Surrogate-model predictions

According to ML-r2SCAN meta-GGA, Zr hopping between interstitial positions in diamond-cubic C [Fd-3m] (+4 charge state) has a migration barrier of 2.74 eV. At the surrogate r2SCAN meta-GGA level, diffusion of Ga-site P via Ga vacancies in wurtzite GaN [P63mc] (-1 charge state) shows a migration barrier of 3.52 eV. At the ML-r2SCAN meta-GGA level, Zr hopping between interstitial positions in cuprite Cu2O [Pn-3m] (+2 charge state) shows a migration barrier of 0.63 eV. At the estimated r2SCAN meta-GGA level, Ge hopping between interstitial positions in fluorite-type CaF2 [Fm-3m] (+2 charge state) shows a migration barrier of 1.7 eV. At the estimated r2SCAN meta-GGA level, Zr hopping between interstitial positions in zincblende BAs [F-43m] (neutral) shows a migration barrier of 2.7 eV. At the ML-estimated r2SCAN meta-GGA level, diffusion of O-site Br via O vacancies in α-quartz SiO2 [P3221] (+3 charge state) shows a migration barrier of 3.65 eV. At the estimated r2SCAN meta-GGA level, La migration by the vacancy mechanism in Pt [Fm-3m] (fcc, on Pt's site, paired with a vacancy of Pt) shows a migration barrier of 2.05 eV. According to surrogate r2SCAN meta-GGA, Ga hopping between interstitial positions in rutile TiO2 [P42/mnm] (+1 charge state) has a migration barrier of 0.89 eV. According to estimated HSE06 hybrid DFT, Br migration by the interstitial mechanism in YF3 [Pnma] (orthorhombic, charge +1) has a migration barrier of 1.01 eV. At the surrogate r2SCAN meta-GGA level, Fe hopping between interstitial positions in ordered ferroelectric Hf0.5Zr0.5O2 [Pc] (+3 charge state) shows a migration barrier of 2.47 eV. According to surrogate r2SCAN meta-GGA, diffusion of O-site As via O vacancies in bixbyite Y2O3 [Ia-3] (-1 charge state) has a migration barrier of 2.81 eV. At the estimated r2SCAN meta-GGA level, F migration by the interstitial mechanism in Ag [Fm-3m] (fcc) shows a migration barrier of 0.32 eV. According to estimated r2SCAN meta-GGA, N hopping between interstitial positions in rhombohedral YOF [R-3m] (+3 charge state) has a migration barrier of 1.13 eV. At the surrogate r2SCAN meta-GGA level, diffusion of Ti-site I via Ti vacancies in C54 TiSi2 [Fddd] shows a migration barrier of 4.02 eV. According to surrogate r2SCAN meta-GGA, diffusion of O-site As via O vacancies in corundum Al2O3 [R-3c] (+1 charge state) has a migration barrier of 2.93 eV. According to ML-estimated r2SCAN meta-GGA, Pt hopping between interstitial positions in zincblende ZnTe [F-43m] (+2 charge state) has a migration barrier of 0.74 eV. At the ML-predicted r2SCAN meta-GGA level, Hf hopping between interstitial positions in zincblende GaAs [F-43m] (+1 charge state) shows a migration barrier of 1.87 eV. At the ML-estimated r2SCAN meta-GGA level, Hf migration by the vacancy mechanism in SiC [F-43m] (3C, on Si's site, paired with a vacancy of Si, charge 0) shows a migration barrier of 5.12 eV. At the ML-r2SCAN meta-GGA level, Ar hopping between interstitial positions in ordered crystalline ZnGaInO4 [P2/m] (neutral) shows a migration barrier of 1.02 eV. At the ML-estimated r2SCAN meta-GGA level, Pt hopping between interstitial positions in wurtzite AlN [P63mc] (+2 charge state) shows a migration barrier of 1.79 eV. According to estimated HSE06 hybrid DFT, W hopping between interstitial positions in bixbyite Sc2O3 [Ia-3] (+2 charge state) has a migration barrier of 2.41 eV. At the estimated r2SCAN meta-GGA level, Ni hopping between interstitial positions in ordered zincblende Si0.5Ge0.5 [F-43m] (+1 charge state) shows a migration barrier of 0.33 eV. At the estimated r2SCAN meta-GGA level, W hopping between interstitial positions in tetragonal ZrO2 [P42/nmc] (neutral) shows a migration barrier of 1.82 eV. At the ML-r2SCAN meta-GGA level, Ca hopping between interstitial positions in garnet Al5Y3O12 [Ia-3d] (+2 charge state) shows a migration barrier of 0.85 eV.